Neural-network predictions for real and hypothetical materials:

[ML-r²SCAN+U] FeMnO₁₂V₄ (P4₂/nbc): elastic constant (C12) = 62 GPa
[ML-r2SCAN meta-GGA] Au₂Hf₂Zn (Imm2): elastic constant (C12) = 122 GPa
[ML-r2SCAN meta-GGA] As₃Ba₂Y (Immm): elastic constant (C12) = 24 GPa
[ML-r2SCAN meta-GGA] BCuGa₂Sr (I4̄m2): elastic constant (C12) = 29 GPa